monoclinic Ba2 Cu1 Ge1 [P21/m, monoclinic] by ML-r²SCAN -> second-order elastic constant C44 14.8 GPa
orthorhombic Li2 Mg1 Mn1 O6 Sc2 [Fddd, orthorhombic] by ML-HSE06 -> maximum magnetic moment on an individual atom 4.3 Bohr magnetons
monoclinic Hf3 Pt2 Sn2 [C2/m, monoclinic] by ML-r²SCAN -> density of states at the Fermi level 0.485 per eV per atom
rhombohedral Au2 Y4 Zn1 [R-3m, rhombohedral] by ML-r²SCAN -> density of states at the Fermi energy 0.63 per eV per atom
tetragonal B2 Ra1 Te4 [I422, tetragonal] by ML-r2SCAN+rVV10 shifted to the HSE06 gap -> optical birefringence at 589 nm 0.36
trigonal Fe8 Mo3 Pt1 [P3m1, trigonal] by ML-r²SCAN -> degree of transport spin polarisation 5 %
Sc4SnGe2Mo2Rh2 [P63mc] by ML-r²SCAN -> average volume per atom 17.8 A^3/atom
monoclinic C8H9Cu3O3 [P21, monoclinic] by ML-r2SCAN+SOC -> magnitude of the valence-band spin splitting 3.54 meV
Fe3CuAg2MoPt17 [C2/m] by ML-r²SCAN -> second-order elastic constant C12 194 GPa
GdAgBi2 [P4/nmm] by ML-r2SCAN+rVV10 -> minimum plasma frequency 2.58 eV
Zn3Hg3B2As2O6 [P1] by ML-r²SCAN -> band gap pressure coefficient 9 meV/GPa
orthorhombic Ba4 N17 Ni3 Sn3 U9 [Cmmm, orthorhombic] by ML-r²SCAN -> wavelength of the dip in reflectivity 523 nm
CoB2P2Se6S3 [P21/c] by ML-r²SCAN -> highest LO frequency of the IR-active modes 776 1/cm
tetragonal Ca2 K1 O9 Ru1 Tc2 [I4/mmm, tetragonal] by ML-HSE06 -> saturation magnetic polarisation Js 0.003 T
ScHfNi4Ge2 [Amm2] by ML-r²SCAN -> density of states at the Fermi level 0.451 per eV per atom
tetragonal Al1 Au3 Ca2 Pd4 [P-4m2, tetragonal] by ML-r²SCAN -> imaginary part of the interband dielectric function at 1.5 eV 19.5
orthorhombic La4 Li1 O8 V1 (110) surface [Cmmm, orthorhombic], from the bulk band edges by ML-r2SCAN+U -> electron affinity χ 0.88 eV
Fm-3m CoSi2(110)/F-43m CdTe(100) by ML-r2SCAN+rVV10 -> interfacial dipole shift 0.14 eV
monoclinic Nb16 Rh8 S4 Se3 Te2 [C2/m, monoclinic] by ML-r²SCAN -> optical reflectivity R at 550 nm 52.6 %
monoclinic Cu3 La2 Pd2 [C2/m, monoclinic] by ML-r²SCAN -> imaginary part of the interband dielectric function at 1 eV 36.0
tetragonal Ni7 Pt4 Te1 [P4/mmm, tetragonal] by ML-r²SCAN -> smallest principal value of unscreened ħω_p 3.44 eV
triclinic Ba2 Eu2 Sb2 Te1 [P1, triclinic] by ML-r2SCAN shifted to the HSE06 gap -> optical birefringence at 589 nm 0.25
monoclinic C8H12BrO5AsSi2 [P21/m, monoclinic] by ML-r2SCAN+rVV10 -> energy separation to the next conduction band 0.02 eV
Y42CuNi7Bi3Au14 [P-62m] by ML-r2SCAN+rVV10 -> DOS spin polarization at EF 1 %
CdZnF4 [I41/a] by ML-r²SCAN -> energy offset between the first and second valence bands 0.000 eV
GdHfCu2As4 [Fmm2] by ML-r²SCAN -> CIELAB lightness 75.4
Sr4PtTi2O10 [Cmce] by ML-r²SCAN -> Debye temperature θD 478 K
tetragonal C1 Cu1 Li3 O7 P1 [I-4, tetragonal] by ML-r2SCAN+U -> F_vib(50 K) 94.6 meV per atom
Sc5Zn4Ni4 [I4/m] by ML-r²SCAN -> optical reflectivity R at 450 nm 52.2 %
Mg7As3N2 [Cmmm] by ML-r2SCAN+rVV10 -> ε1 at 633 nm 5.8
orthorhombic Ba1 H2 O4 Si2 [Immm, orthorhombic] by ML-r2SCAN+rVV10 -> F_vib(50 K) 118.6 meV per atom
Ir [P42/mnm], neutral Ir vacancy, Ir-rich by ML-r²SCAN -> change in net magnetic moment 0.00 Bohr magnetons